Machine-learning estimates, not calculations

1. beta-gallium(III) oxide (C2/m), defect pair of interstitial Ga and a substitutional Mo impurity at the Ga site: surrogate HSE (remark: shallow levels aren't counted) triple donor level (3+/2+) above E$_v$ 3.36 eV
2. rhombohedral perovskite LAO, defect pair of a substitutional Sr impurity at the La site and a substitutional Ga impurity at the Al site: estimated HSE (remark: shallow levels aren't counted) acceptor level (0/-) above E$_v$ 0.29 eV